Calculated results with some random noise added

Crystal; Symmetry; Case; Method; Result
Hf0.5Zr0.5O2 in hafnia's polar orthorhombic form, with Hf and Zr in alternate (001) planes; -; F_O-Y_Zr pair; approximate HSE06; thermodynamic charge transition level (0/-2) from the valence band 5.63 eV
4H-SiC; P63mc; F_C substitution next to Ge substituting for Si; approximate HSE06; thermodynamic charge transition level (+1/0) from the valence band 3.48 eV